# Properties predicted by machine learning for possibly hypothetical materials

Q: What does ML-r2SCAN+rVV10 give for Ge–Te–Se glass (17 at.% Ge, 22 at.% Te and 61 at.% Se) (remark: a learned potential made the glass)?
A: The density is 4.59 g/cm³.

Task: estimate the ML-r2SCAN+rVV10 result for amorphous Sn39Ag31Hf30 oxide (remark: a learned potential made the glass).
Answer: density 7.91 g/cm³

Q: What does ML-r²SCAN give for Fe–B–P glass (84 at.% Fe, 10 at.% B and 6 at.% P) (remark: a learned potential made the glass)?
A: The density is 7.33 g/cm³.

Q: What does ML-r2SCAN+rVV10 give for Sn–B–S glass (24 at.% Sn, 19 at.% B and 57 at.% S) (remark: a learned potential made the glass)?
A: The density is 3.36 g/cm³.

Task: estimate the ML-r2SCAN+rVV10 result for Ta0.64Hf0.22Ti0.14Ox glass (remark: a learned potential made the glass).
Answer: density 7.54 g/cm³

Q: What does ML-r²SCAN give for Fe–Ta–B–C glass (80 at.% Fe, 4 at.% Ta, 8 at.% B and 8 at.% C) (remark: a learned potential made the glass)?
A: The density is 8.02 g/cm³.

Q: What does ML-r2SCAN+rVV10 give for amorphous Sn36Pb36In28 oxide (remark: a learned potential made the glass)?
A: The density is 7.20 g/cm³.

Q: What does ML-r2SCAN+rVV10 give for Lu0.44Si0.38Zr0.18Ox glass (remark: a learned potential made the glass)?
A: The density is 5.94 g/cm³.

Q: What does ML-r2SCAN+rVV10 give for amorphous Ge24Se72Te4 (remark: a learned potential made the glass)?
A: The density is 4.21 g/cm³.

Q: What does ML-r2SCAN+rVV10 give for Ca0.52Si0.48Ox glass (remark: a learned potential made the glass)?
A: The density is 2.82 g/cm³.

Q: What does ML-r2SCAN+rVV10 give for Sn–Ge–Te glass (8 at.% Sn, 44 at.% Ge and 48 at.% Te) (remark: a learned potential made the glass)?
A: The density is 5.62 g/cm³.

Q: What does ML-r²SCAN give for Ca–Cu–Ti glass (47 at.% Ca, 39 at.% Cu and 14 at.% Ti) (remark: a learned potential made the glass)?
A: The density is 3.23 g/cm³.